ML-r2SCAN predicts that S in an hcp Co matrix (T = 400 K) has a Gibbs energy of GB segregation of -1.01 eV.
ML-r2SCAN predicts that H in the Ti matrix (T = 650 K) has a Gibbs energy of GB segregation of 0.01 eV.
ML-r2SCAN gives Pd in the Ir matrix (T = 900 K) a Gibbs energy of GB segregation of -0.33 eV.
ML-r2SCAN predicts that Y in Al at 800 K has a Gibbs energy of GB segregation of -0.91 eV.
ML-r2SCAN gives Bi in the Cu matrix (T = 700 K) a Gibbs energy of GB segregation of -1.02 eV.
ML-r2SCAN gives Hg in the Ta matrix (T = 750 K) a Gibbs energy of GB segregation of -0.48 eV.
ML-r2SCAN gives Si in the Ni matrix (T = 700 K) a Gibbs energy of GB segregation of -0.39 eV.
ML-r2SCAN predicts that Ta in the Ni matrix (T = 750 K) has a Gibbs energy of GB segregation of -0.51 eV.